Surrogate-model predictions

With ML-estimated HSE06, we obtain for Fe occupying one Hf site and Ti on the Hf sublattice on neighbouring sites in monoclinic HfO2 a binding energy of the complex formed via Fe_Hf(+1) + Ti_Hf(+1) → Fe_Hf–Ti_Hf(+2) of -0.02 eV.

Calculations on interstitial Ge atoms with charge 0 in GaN (wurtzite) with surrogate HSE06 yield a kinetic barrier to long-range diffusion of 1.13 eV.

Calculations on Ge on Zr's site next to interstitial N in monoclinic ZrO2 (P21/c) with surrogate HSE06 (remark: shallow levels aren't counted) yield a +1/-1 level, VBM-referenced of 2.63 eV.

Calculations on P migration by the interstitial mechanism in SiC (F-43m) (3C, charge -1) with surrogate HSE06 yield a kinetic barrier to long-range diffusion of 1.67 eV.

With estimated HSE06, we obtain for Ga on Al's site next to N on O's site in α-Al2O3 (R-3c) an energy lowering upon pairing, Ga_Al(-2) + N_O(-1) → Ga_Al–N_O(-3) of -0.87 eV.

Calculations on interstitial cadmium diffusion in AlN (P63mc) (wurtzite, charge 0) with estimated r2SCAN yield a diffusion barrier of 0.58 eV.

With surrogate HSE, we obtain for the complex formed by a Na-for-Si substitution and a vanadium interstitial in quartz (silica) (P3221, #154) (remark: shallow levels aren't counted) an ε(-/2-) − Ev of 4.74 eV.

With ML-HSE06, we obtain for the first-neighbour pair formed by the Al_Zn substitutional defect and an interstitial Cr atom in InGaZnO4 (P2/m) (an ordered alloy) a binding energy in the neutral charge state of 0.12 eV.

With estimated HSE06, we obtain for a nearest-neighbor pair of interstitial carbon and an Ag_Si substitution in c-Si (remark: shallow levels aren't counted) a ε(+1/0) − E_V of 0.27 eV.

With estimated HSE06, we obtain for K in place of one Zr atom beside a C atom occupying an O site in HfZrO4 (Pc) (an ordered alloy) a binding energy in the neutral charge state of 7.09 eV.

Calculations on a nearest-neighbor pair of a V_Si vacancy and a boron atom occupying a silicon site in beta-Si3N4 (P63/m) with ML-predicted HSE06 (remark: shallow levels aren't counted) yield a transition level above valence band (-4/-5) of 4.08 eV.

Calculations on K on Ga's site next to Si on O's site in beta-Ga2O3 with estimated HSE06 (remark: shallow levels aren't counted) yield a transition level below conduction band (-1/-2) of 0.53 eV.